Machine-learning estimates, not calculations

| Crystal | Functional | Remark | Work of separation [J/m²] |
|---|---|---|---|
| CaSe(100) [Fm3̄m]/SiC(110) [F4̄3m] | ML-predicted r²SCAN+rVV10 | - | 0.58 |
| Sr(0001) [P6₃/mmc]/Ta₂Ni(110) [I4/mcm] | ML-predicted r²SCAN+rVV10 | - | 2.25 |
| Be(101̄1) [P6₃/mmc]/Ti₂InN(0001) [P6₃/mmc] | ML-predicted r²SCAN+rVV10 | - | 4.46 |
| I4/mcm Ni2B(110) on Pnma Ca2GeO4(101) | ML-predicted r²SCAN+rVV10 | this method failed a lab check: work of separation | 1.22 |
| TlI(010) [Cmcm]/HfS₃(001) [P2₁/m] | ML-predicted r²SCAN+rVV10 | - | 0.28 |
| Cu(111) [Fm3̄m]/TiAlN₂(001) [P4/mmm] [rock salt (100)] | ML-predicted r²SCAN+rVV10 | - | 2.34 |
| R-3 MgTiO3(01-12) on Pnma TlAgTe(100) | ML-predicted r²SCAN+rVV10 | - | 0.53 |
| Ba₃In₂O₆(001) [I4/mmm]/ZnAl₂Te₄(100) [I4̄] | ML-predicted r²SCAN+rVV10 | - | 0.27 |
| Tc(0001) [P6₃/mmc]/BaHBr(001) [P4/nmm] | ML-predicted r²SCAN+rVV10 | this method failed a lab check: work of separation | 0.59 |
| Co₂Si(100) [Pnma]/AuSn(101̄0) [P6₃/mmc] | ML-predicted r²SCAN+rVV10 | - | 2.73 |
| WSe₂(0001) [P6₃/mmc]/Tb₂O₂Te(101) [I4/mmm] | ML-predicted r²SCAN+rVV10 | - | 0.39 |
| P-6m2 ZrTe(11-20) on P-6m2 NbN(10-10) | ML-predicted r²SCAN+rVV10 | - | 1.58 |
| I4/mmm ZrAl3(001) on Pm-3m CoGa(110) | ML-predicted r²SCAN+rVV10 | - | 3.21 |
| BaHI(001) [P4/nmm]/SiO₂(011̄1) [P3₂21] | ML-predicted r²SCAN+rVV10 | - | 0.43 |
| YPt₂(100) [Fd3̄m]/LaMg₂(100) [Fd3̄m] | ML-predicted r²SCAN+rVV10 | - | 2.85 |
| P6/mmm BaAg5(0001) on P6322 BaAl2O4(10-10) | ML-predicted r²SCAN+rVV10 | this method failed a lab check: work of separation | 1.64 |
| MnAl(001) [P4/mmm]/HfO₂(001) [P4₂/nmc] | ML-predicted r²SCAN+rVV10 | this method failed a lab check: work of separation | 1.62 |
| Co(100) [Fm3̄m]/ThCl₄(101) [I4₁/amd] | ML-predicted r²SCAN+rVV10 | this method failed a lab check: work of separation | 0.81 |
| Pbcn Mo2C(010) on I-42d CdGeAs2(110) | ML-predicted r²SCAN+rVV10 | this method failed a lab check: work of separation | 2.47 |
| Bi(0001) [R3̄m]/LaRu₂(111) [Fd3̄m] | ML-predicted r²SCAN+rVV10 | - | 1.86 |
| Pnma Ir2Si(010) on P6/mmm TaB2(10-11) | ML-predicted r²SCAN+rVV10 | - | 3.59 |
| Cr₃C₂(001) [Pnma]/Ta₃AlC₂(0001) [P6₃/mmc] | ML-predicted r²SCAN+rVV10 | - | 5.39 |
| TiSi₂(111) [Fddd]/NbIr₃(100) [Pm3̄m] | ML-predicted r²SCAN+rVV10 | - | 5.04 |
| ZrTe₂(0001) [P3̄m1]/Cs₂O(0001) [R3̄m] | ML-predicted r²SCAN+rVV10 | this method failed a lab check: work of separation | 0.55 |
| HfRu(110) [Pm3̄m]/RbTmO₂(101̄1) [R3̄m] | ML-predicted r²SCAN+rVV10 | this method failed a lab check: work of separation | 1.32 |
| V₃S(100) [I4̄2m]/IrO₂(100) [P4₂/mnm] | ML-predicted r²SCAN+rVV10 | - | 4.93 |
| W₅Si₃(101) [I4/mcm]/Ta₂C(011̄1) [P3̄m1] | ML-predicted r²SCAN+rVV10 | - | 4.68 |
| ZnAl₂O₄(100) [Fd3̄m]/ZnSnP₂(100) [I4̄2d] | ML-predicted r²SCAN+rVV10 | - | 1.58 |
| Co(100) [Fm3̄m]/Ba₂PdF₆(100) [Cmce] | ML-predicted r²SCAN+rVV10 | this method failed a lab check: work of separation | 0.73 |
| Pt₅Se₄(001) [P2₁/c]/ZrMo₂O₈(001) [C2/c] | ML-predicted r²SCAN+rVV10 | this method failed a lab check: work of separation | 0.42 |
| Ibam SiS2(110) on Cmcm InVO4(011) | ML-predicted r²SCAN+rVV10 | - | 0.23 |
| Cu₃Sn(001) [Pmmn]/Si(111) [Fd3̄m] | ML-predicted r²SCAN+rVV10 | this method failed a lab check: work of separation | 2.04 |